Estimated by a model fitted to DFT

We ran ML-DFT-HSE06 on the Ba_Zr–Ni_i complex in baddeleyite (ZrO2) and found that its association energy (Fermi energy at the conduction band edge, energy cost of separating the pair) is 0.22 eV.
When the C_N–Zr_Si complex in beta-Si3N4 (space group P63/m) is calculated with estimated DFT-HSE06, the association energy (C_N (q = 0) + Zr_Si (q = 0) -> (C_N-Zr_Si) (q = 0), energy cost of separating the pair) is -0.44 eV.
We ran estimated DFT-HSE06 on the Ti_Zr–Cu_i complex in ordered Hf0.5Zr0.5O2 (space group Pc) (an ordered alloy) and found that its association energy (neutral pair from neutral constituents, energy cost of separating the pair) is 1.87 eV.
We ran estimated DFT-r2SCAN on the copper–vacancy pair moving on the nitrogen sublattice in TiN and found that its migration barrier is 3.42 eV.
When the Cr_i–H_i complex in Si is calculated with ML-predicted DFT-HSE06, the association energy (Cr_i (q = +1) + H_i (q = -1) -> (Cr_i-H_i) (q = 0), energy cost of separating the pair) is 1.61 eV.
When the In_Hf–Ti_Hf complex in HfO2 (space group Pca21) is calculated with ML-DFT-HSE06, the association energy (In_Hf (q = 0) + Ti_Hf (q = 0) -> (In_Hf-Ti_Hf) (q = 0), energy cost of separating the pair) is 0.21 eV.
When the tantalum–vacancy pair moving on the carbon sublattice in TiC (space group Fm-3m) (rock-salt) is calculated with ML-estimated DFT-r2SCAN, the migration barrier is 5.2 eV.
We ran surrogate DFT-HSE06 on lutetium interstitial migration in Al2O3 (space group R-3c) (corundum, q=+3) and found that its migration barrier is 4.09 eV.
We ran surrogate DFT-HSE06 on the Hf_C–Ti_Si complex in 4H-SiC (remark: shallow levels aren't counted) and found that its trap level Et − Ev (+3/+2) is 0.08 eV.
We ran surrogate DFT-HSE06 on the Ag_Ga–v_N complex in GaN (remark: shallow levels aren't counted) and found that its trap level Et − Ev (+1/0) is 1.23 eV.
When the Cd_Ga–Hf_Ga complex in GaP is calculated with estimated DFT-HSE06, the association energy (Fermi energy at the valence band edge, energy cost of separating the pair) is 0.39 eV.
We ran ML-DFT-HSE06 on boron interstitial migration in ordered Si0.5Ge0.5 (space group F-43m) (ordered zinc-blende, q=+3) and found that its migration barrier is 0.7 eV.